Properties predicted by machine learning for possibly hypothetical materials.

| Compound | Space group | System | Functional | Remark | Result |
|---|---|---|---|---|---|
| Hf3WN6 | Ibca | - | ML-DFT-r2SCAN | - | bulk modulus 237 GPa |
| Au(111) on TiSi-ended Ti5Si3(0001) (Mn5Si3 structure) | - | - | ML-r2SCAN+rVV10 | this method failed a lab check | work of separation 2.9 J/m² |
| RbCaRhCl6 | P312 | - | ML-r2SCAN+rVV10 | - | mean electron mass 10 m_e |
| SrLaAuTe2Se | Cmcm | (100) face | ML-r2SCAN+rVV10 | - | ionization energy 4.7 eV |
| Mg3In2Cu12Pt3 | P21/m | - | ML-DFT-r2SCAN | - | energy of formation -0.2 eV/atom |
| CuZn(110)/Li-terminated lithium aluminate (101) | - | - | ML-r2SCAN+rVV10 | this method failed a lab check | work of separation 0.6 J/m² |
| VCd3Hg8Pd2Se15 | C2/m | - | ML-r2SCAN+rVV10 | - | bulk modulus 47 GPa |
| Mg17BiCoSn6Ge2O36 | I4mm | - | ML-DFT-r2SCAN | - | electronic permittivity by r2SCAN 3.7 |